Output of a DFT surrogate for possibly hypothetical materials (not simulated directly)

With ML-r2SCANh, we obtain for K1 O3 Rb1 Si1 (space group C2/m) (remark: without LO-TO splitting) a highest optical phonon frequency at Γ of 1050 cm⁻¹.

With ML-r2SCAN+U, we obtain for O5 Pu1 Rb4 (space group I4) (remark: without LO-TO splitting) a highest optical phonon frequency at Γ of 620 cm⁻¹.

Calculations on Ba3CdTa2O9 (barium cadmium tantalate) (space group P-3m1) with ML-r²SCAN (remark: without LO-TO splitting) yield a highest optical phonon frequency at Γ of 839 cm⁻¹.

With ML-r²SCAN, we obtain for Li3H13C6 (space group P-62m) (remark: without LO-TO splitting) a highest optical phonon frequency at Γ of 3289 cm⁻¹.

With ML-r²SCAN, we obtain for ZnSiP2 (zinc silicon phosphide) (space group P-4m2) (remark: without LO-TO splitting) a highest optical phonon frequency at Γ of 494 cm⁻¹.

Calculations on Fe1 O5 Rh1 Sr2 (space group Cmc21) with ML-r²SCAN (remark: without LO-TO splitting) yield a highest optical phonon frequency at Γ of 665 cm⁻¹.

With ML-r²SCAN, we obtain for Ca1 O3 Pt1 (space group Amm2) (remark: without LO-TO splitting) a highest optical phonon frequency at Γ of 649 cm⁻¹.

With ML-r2SCAN+U, we obtain for Cd1 Cu1 O12 V4 (space group P42mc) (remark: without LO-TO splitting) a highest optical phonon frequency at Γ of 1034 cm⁻¹.

Calculations on LaHfO2N oxynitride perovskite with ML-r2SCANh (remark: without LO-TO splitting) yield a highest optical phonon frequency at Γ of 806 cm⁻¹.

Calculations on Ac2 Mo1 O6 (space group I41/acd) with ML-r2SCAN+U (remark: without LO-TO splitting) yield a highest optical phonon frequency at Γ of 909 cm⁻¹.

With ML-PBEsol+U, we obtain for MgV2O6 (magnesium metavanadate) (space group P42/mnm) (remark: without LO-TO splitting) a highest optical phonon frequency at Γ of 841 cm⁻¹.

Calculations on C14H18CdO12S2 (space group P-1) with ML-r2SCAN+rVV10 (remark: without LO-TO splitting) yield a highest optical phonon frequency at Γ of 3526 cm⁻¹.

With ML-r²SCAN, we obtain for Ga2 Mn2 P5 Se5 Sr2 Y2 (space group Pm) (remark: without LO-TO splitting) a highest optical phonon frequency at Γ of 382 cm⁻¹.

Calculations on Ba1 Cs6 F29 Fe5 Na6 (space group P1) with ML-r2SCAN+U (remark: without LO-TO splitting) yield a highest optical phonon frequency at Γ of 550 cm⁻¹.

With ML-r²SCAN, we obtain for Al1 Mn1 Pd2 (space group Fm-3m) (remark: without LO-TO splitting) a highest optical phonon frequency at Γ of 261 cm⁻¹.

With ML-r²SCAN, we obtain for Pd9 Rh7 (space group I4/mmm) (remark: without LO-TO splitting) a highest optical phonon frequency at Γ of 231 cm⁻¹.

Calculations on Ga2 S1 Se3 Zn1 (space group P1) with ML-r2SCAN+rVV10 (remark: without LO-TO splitting) yield a highest optical phonon frequency at Γ of 327 cm⁻¹.

Calculations on Au4 Cs6 S16 Sn5 Zn3 (space group Fddd) with ML-HSEsol (remark: without LO-TO splitting) yield a highest optical phonon frequency at Γ of 392 cm⁻¹.

With ML-r²SCAN, we obtain for MgHfF6 (space group Cmcm) (remark: without LO-TO splitting) a highest optical phonon frequency at Γ of 653 cm⁻¹.

With ML-r²SCAN, we obtain for Al2 As4 Ge1 Mg1 (space group I-4) (remark: without LO-TO splitting) a highest optical phonon frequency at Γ of 361 cm⁻¹.

Calculations on Mg2 Os1 Y3 (space group Pc) with ML-r²SCAN (remark: without LO-TO splitting) yield a highest optical phonon frequency at Γ of 237 cm⁻¹.

With ML-r2SCAN+rVV10, we obtain for Cs2RbNaS2 (space group P4/mbm) (remark: without LO-TO splitting) a highest optical phonon frequency at Γ of 236 cm⁻¹.

With ML-r²SCAN, we obtain for Al3 La1 O6 (space group C2/c) (remark: without LO-TO splitting) a highest optical phonon frequency at Γ of 922 cm⁻¹.

With ML-PBEsol, we obtain for CaAlRhO4 (space group Pnma) (remark: without LO-TO splitting) a highest optical phonon frequency at Γ of 732 cm⁻¹.